According to ML-r2SCAN+rVV10 with HSE06 band edges, Rb3AuO (100) with a CuAl2 (110) overlayer (remark: this method failed a lab check) has an electron barrier of -0.02 eV.